ML estimates for known or invented materials (not calculations).

Ba$_{2}$ZnP$_{2}$ (Cmc2$_{1}$)
functional: ML-r²SCAN+rVV10
conduction-band effective mass: 0.4 m_e

a-SiMgO$_{x}$N$_{y}$ (Si:Mg = 80:20, O:N = 82:18)
functional: an ML model of a learned potential
mass density: 2.5 g/cm³

Ca2ZrSnN4 (C2/m)
functional: ML-TASK
predicted E$_{gap}$: 2.2 eV

MgIn$_{10}$Te$_{3}$Se$_{10}$S$_{3}$ (C222$_{1}$), at 300 K
functional: ML-DFT-r2SCAN
lattice thermal conductivity κ$_{l}$ in the absence of isotopic disorder: 1.9 W/(m K)

ZnOCN (P2$_{1}$/m)
functional: ML-r²SCAN+rVV10
conduction-band effective mass: 2.1 m_e

C$_{6}$H$_{10}$Cl$_{2}$N$_{4}$ (P2$_{1}$/c)
functional: ML-r²SCAN+rVV10
hole mass: 5 m_e

HgZn$_{3}$Se$_{3}$S (P$\bar{4}$2m)
functional: ML-DFT-r2SCAN
ε$_{s}$: 12

LiBaPuO$_{5}$ (C2/c)
functional: ML-DFT-r2SCAN
conduction-band effective mass: 6 m_e

TiTl$_{2}$ (Pbam), thallium vacancy ($\mathrm{v_{Tl}}$) diffusion, path: the easiest
functional: ML-r²SCAN on a learned potential's paths
migration energy: 0.3 eV

K$_{2}$Th$_{2}$O$_{5}$ (Pnna)
functional: ML-r²SCAN+rVV10
conduction-band effective mass: 0.8 m_e

MgLaOP (P4/mmm)
functional: ML-DFT-HSE06
high-frequency dielectric constant ε$_{∞}$: 7.6

Pd$_{3}$Ag$_{2}$Zn (Cmmm)
functional: ML-DFT-r2SCAN
predicted E$_{gap}$: 0.0 eV

a-Al$_{2}$O$_{3}$/crystalline titanium nitride interface, with 4.5 interfacial O atoms per nm²
functional: ML-DFT-r2SCAN
remark: a learned potential made the glass; this method failed a lab check
effective work function: 5.4 eV

a-SiO$_{2}$/scandium interface
functional: ML-DFT-r2SCAN
remark: a learned potential made the glass
work of separation W$_{sep}$ without relaxation: 4.1 J/m2

LaSrBSn(001) (Amm2)
functional: ML-DFT-r2SCAN
γ$_{surf}$: 0.4 J/m2

AgMg(110) on GaPO4(01−12) (berlinite structure)
functional: ML-r²SCAN+rVV10 with HSE06 band edges
φ$_{Bn}$: 2.0 eV